- film of Zr(0001) on wurtzite-structured BeO(11−20): ML-r2SCAN+rVV10 with HSE06 band edges n-type Schottky barrier height 4.5 eV
- film of Pb(111) on orthorhombic perovskite-structured LaGaO3(120): ML-r2SCAN+rVV10 with HSE06 band edges n-type Schottky barrier height 2.1 eV
- Sr(111) on LiNbO3(11−20) (lithium niobate structure): ML-r2SCAN+rVV10 with HSE06 band edges n-type Schottky barrier height 0.4 eV
- film of Pb(111) on In2O3(01−12) (corundum type): ML-r2SCAN+rVV10 with HSE06 band edges n-type Schottky barrier height -0.2 eV
- film of Ni(111) on lithium niobate-structured LiTaO3(10−10): ML-r2SCAN+rVV10 with HSE06 band edges n-type Schottky barrier height 1.6 eV
- film of Co(0001) on β-NaFeO2-structured LiGaO2(100): ML-r2SCAN+rVV10 with HSE06 band edges n-type Schottky barrier height 1.7 eV
- Pd(111) on MgWO4(010) (wolframite structure): ML-r2SCAN+rVV10 with HSE06 band edges n-type Schottky barrier height 1.4 eV
- film of Cr(110) on β-YF3-structured YF3(010): ML-r2SCAN+rVV10 with HSE06 band edges n-type Schottky barrier height 3.4 eV